Estimates, from a fitted model

For each compound: ML-estimated bulk modulus K [gigapascals]; ML-estimated highest phonon frequency [cm⁻¹]; ML-estimated Debye characteristic temperature [kelvin]
Al5.92La0.08P is 80 420 448
C<sub>4</sub>N<sub>7</sub>SrY is 61 2200 393
AuCoF<sub>6</sub> is 24 590 233
Y<sub>5</sub>Zn<sub>3</sub> is 53 160 256
CdSi<sub>2</sub> is 69 390 344
Ba<sub>2</sub>O<sub>4</sub>Pt is 110 620 297
Ba7P4S17 is 37 590 244
tetragonal CaCu<sub>2</sub>O<sub>8</sub>Sr<sub>2</sub>Tm<sub>2</sub> (No. 139) is 120 650 415
CdGdNi is 72 200 225
hexagonal Cr<sub>6</sub>DyGaGe<sub>5</sub> (No. 191) is 120 320 435
Nb<sub>0.36</sub>B<sub>2</sub>Mo<sub>0.64</sub> is 280 860 771
LiRu is 120 420 356
CaNiZr<sub>0.4</sub>Ti<sub>1.6</sub>O<sub>6</sub> is 170 800 591
Na<sub>0.5</sub>GaAg<sub>0.5</sub>Te<sub>2</sub> is 32 220 152
CoFeSb is 120 260 333
BaO<sub>13</sub>Ta<sub>3</sub>Y<sub>3</sub> is 140 860 427
CsFe<sub>4</sub>Sb<sub>12</sub> is 80 250 275
rubidium tribromide is 8 240 112
Nb<sub>2</sub>Pb<sub>3</sub>S<sub>9</sub>Zn is 37 440 217
Fe1.7Mg0.3SiO4 is 150 970 553
trigonal BiCoRuO<sub>5.52</sub>Se<sub>0.48</sub> (No. 149) is 80 790 304
K2La2AgSb3 is 33 170 198
Na2MnO3 (C2/m) is 90 610 519
Ca4CrAs2IO2 is 56 550 270
ZnSnAs0.2Sb1.8 is 54 220 241
monoclinic As<sub>2</sub>S<sub>8</sub>Zn<sub>3</sub> (No. 14) is 32 450 269
BaRh2Sn2 (I4/mmm) is 60 220 222
Fe<sub>0.35</sub>Ni<sub>0.65</sub> is 180 280 449
NaNdO<sub>8</sub>Te<sub>2</sub> is 90 790 371
Ce<sub>0.2</sub>La<sub>0.8</sub> is 25 130 137
Ta4H4S6IN is 51 1800 241
Ag<sub>3</sub>F<sub>11</sub>Ge<sub>2</sub> is 40 660 212